Machine-learning estimates, not calculations

When the Hf2Ge (112) (I4/mcm)/LaPt2 (111) (Fd-3m) interface is calculated with ML-predicted r²SCAN+rVV10, the interface separation energy is 3.7 J/m².

When the Mo3Si (110) (Pm-3n)/BeF2 (10-10) (P3121) interface is calculated with ML-predicted r²SCAN+rVV10 (remark: this method failed a lab check: work of separation), the interface separation energy is 1 J/m².